Estimates, from a fitted model

# ML-estimated elastic constant C11 [gigapascals]; ML-estimated enthalpy of formation [eV/at.]; ML-estimated Debye temperature Θ_D [K]; ML-estimated bulk modulus [GPa]
Re5Si3 | 470 -0.28 350 280
Al<sub>6</sub>Ce<sub>3</sub>MoNbPt<sub>10</sub> | 230 -0.92 260 160
Nb<sub>1.2</sub>Cr<sub>1.8</sub> | 340 -0.01 450 220
molybdenum monocarbide | 618 -0.19 760 350
NaAgI2 | 28 -0.87 120 19
BrCl<sub>9</sub>Cs<sub>4</sub>Sb<sub>2</sub> | 23 -1.63 140 13
YB2Rh2C | 290 -0.61 390 210
TlInSe<sub>1.94</sub>S<sub>0.06</sub> | 41 -0.57 150 25